Estimates for ideal, clean interfaces

| formula | theory | remark | work of separation [J/m^2] |
|---|---|---|---|
| FeAl$_{3}$Si$_{2}$(100) [Pbcn] on a TiC(100) [Fm$\bar{3}$m] substrate | estimated r2SCAN+rVV10 | - | 2.2 |
| Cu(100) [Fm$\bar{3}$m] on a Lu$_{2}$Ti$_{2}$O$_{7}$(100) [Fd$\bar{3}$m] substrate | estimated r2SCAN+rVV10 | this method failed a lab check: work of separation | 0.9 |
| Fd-3m TiW(100) [bcc (100)] on P-6m2 WN(10-10) | estimated r2SCAN+rVV10 | - | 3.9 |
| LiTl(100) [Pm$\bar{3}$m] on an Al$_{2}$O$_{3}$(0001) [R$\bar{3}$c] substrate | estimated r2SCAN+rVV10 | this method failed a lab check: work of separation | 2 |
| TaRu(101) [P4/mmm] on a WC(11$\bar{2}$0) [P$\bar{6}$m2] substrate | estimated r2SCAN+rVV10 | - | 4.9 |
| SmRh(111) [Pm$\bar{3}$m] on a WSe$_{2}$(0001) [P6$_{3}$/mmc] substrate | estimated r2SCAN+rVV10 | this method failed a lab check: work of separation | 1.2 |
| NaYS$_{2}$(0001) [R$\bar{3}$m] on a MgAl$_{2}$C$_{2}$(0001) [P$\bar{3}$m1] substrate | estimated r2SCAN+rVV10 | - | 0.3 |
| Ni(111) [Fm$\bar{3}$m] on a Zr$_{2}$Si(101) [I4/mcm] substrate | estimated r2SCAN+rVV10 | - | 3.8 |